Surrogate-model predictions for known or invented materials

We ran ML-r2SCAN+rVV10 on a tetragonal barium titanate (100)/cubic ruthenium aluminide (100) junction (remark: this method failed a lab check) and found that its interface separation energy is 3.5 J/m².
When amorphous La58Zr42 oxynitride with 59% N is calculated with ML-r2SCAN+rVV10 (remark: a learned potential made the glass), the ΔE_form is -2.4 eV/atom.
We ran ML-HSE06 + spin-orbit coupling on Al0.5625In0.4375As/In0.25Ga0.75As on InAs(001) (remark: this method failed a lab check) and found that its electron barrier from Al₀.₅₆₂₅In₀.₄₃₇₅As into In₀.₂₅Ga₀.₇₅As is -0.6 eV.
When GaAlS2Br2 (Pm) is calculated with ML-DFT (r2SCAN), the modulus of rigidity (G) is 9 GPa.
We ran ML-r2SCAN+rVV10 with HSE06 band edges on 1L-ZrS₃ supported on magnesium (0001) (remark: this method failed a lab check) and found that its n-type Schottky barrier is 0.0 eV.
When monoclinic Ba₅As₂Se₂ (No. 12) is calculated with ML-r2SCAN+rVV10 (remark: without LO-TO splitting), the maximum zone-center phonon frequency (no LO-TO splitting) is 152 cm-1.
We ran ML-DFT (r2SCAN) on the tetragonal intermetallic Rh₂CoBi(112) surface (No. 139) and found that its workfunction is 4.4 eV.
We ran an ML model of the study of a defect (r2SCAN, against HSE06's band edges) on the Hᵢ defect in orthorhombic zirconium titanium tin oxide (Zr₈Ti₇SnO₃₂) (No. 18) (remark: further charges may be stable) and found that its defect formation energy E_f (E_F at midgap, most favorable chemical potentials) is 0.0 eV.
We ran ML-r2SCAN+U on monoclinic SrNbP₂O₈ (No. 12) and found that its modulus of rigidity (G) is 39 GPa.
We ran ML-r2SCAN with HSE06 band edges on C on As's site in RhSbAs (P21/c) (in the growth that favours it most) (remark: further charges may be stable) and found that its defect formation energy E^f for a mid-gap Fermi level is 3.7 eV.
We ran ML-DFT (r2SCAN) on Tc in Cu at 650 K and found that its Gibbs energy of GB segregation is -0.3 eV.
When tetragonal zinc hafnium nitride (ZnHfN) (No. 99) is calculated with ML-DFT (r2SCAN), the bulk modulus B_0 is 162 GPa.